ML-DFT (r2SCAN) predicts that Sc2CoRuGa10 (P4/mmm) has a resistivity times mean free path along best axis of 14.2 ×10⁻¹⁶ Ω m².